Approximate values from a learned model for real and hypothetical materials (not first-principles results).

crystal, symmetry, theory, vibrational free energy (50 K) [meV/atom]
orthorhombic LiMgGeOsO₆, "Pnn2, #34", ML-r2SCAN, 74
rhombohedral FeSb₃(PO₄)₆, "R3, #146", ML-r2SCAN, 96
cubic K₃Na₃Ta₂S₈, "I-43m, #217", ML-r²SCAN+rVV10, 32
monoclinic Rb₆Cl₅F, "C2/m, #12", ML-r²SCAN+rVV10, 17
triclinic CaZn₂(AsO₄)₂, "P-1, #2", ML-r2SCAN, 70
CaMoO4, I41/a, ML-r2SCAN, 70
rhombohedral Ba₃TiO₆, "R-3, #148", ML-r2SCAN, 47
rhombohedral Ag₆RuF₁₂, "R-3, #148", ML-r2SCAN, 35
rhombohedral SrAgLa₉O₁₅, "R3c, #161", ML-r2SCAN, 45
tetragonal Na₃NpF₈, "I4/mmm, #139", ML-r2SCAN, 46
HoRu2P2, I4/mmm, ML-r2SCAN, 42
monoclinic BaRe(NbO₄)₂, "C2/m, #12", ML-r²SCAN+U, 65
cubic ErNiBi, "F-43m, #216", ML-r²SCAN+rVV10, 22
LaGd3O6, Ia-3, ML-r2SCAN, 51
MgTeO3, P6322, ML-r2SCAN, 67
hexagonal RbMgH₃, "P6₃/mmc, #194", ML-r2SCAN, 108
tetragonal HfCd₈Sn₄Ge₃P₁₆, "I-4, #82", ML-r2SCAN, 37
CaCoSi₂O₆ pyroxene, -, ML-r²SCAN+U, 86
Cs6TiF12, R-3, ML-r2SCAN, 32
rhombohedral Ca₃ScRhO₆, "R-3c, #167", ML-r2SCAN, 61
monoclinic Ag₃SbCd₂O₆, "C2/m, #12", ML-r2SCAN, 52
tetragonal Fr₂AgBCl₆, "I4/mmm, #139", ML-r²SCAN+rVV10, 30
monoclinic ZnMnSc₄S₈, "Cm, #8", ML-r²SCAN+rVV10, 40
monoclinic Zr₆PdIn₂, "C2/m, #12", ML-r2SCAN, 24
tetragonal Zn₂SnSiSb₄, "I-4, #82", ML-r2SCAN, 27
tetragonal Ni₃Co(TeO₃)₄, "I4₁/a, #88", ML-r²SCAN+U, 62
rhombohedral ordered Mg₀.₅Hg₀.₅S, "R-3m, #166", ML-r²SCAN+rVV10, 35
rhombohedral SrMgIr₂F₁₂, "R-3, #148", ML-r2SCAN, 53
monoclinic La₈O₃N₄, "C2/m, #12", ML-r2SCAN, 38
Na2CaCl4, Pbam, ML-r²SCAN+U, 27
tetragonal Mo₂NB₂, "P4/mbm, #127", ML-r2SCAN, 82
tetragonal SrFe₂P₂, "I4/mmm, #139", ML-r2SCAN, 40